Estimated by a model fitted to DFT

We ran surrogate HSE06 on an interstitial N atom adjacent to Be occupying one Hf site in monoclinic HfO2 (P21/c) (remark: shallow levels aren't counted) and found that its ε(+3/+1) referenced to the valence band edge is 0.94 eV.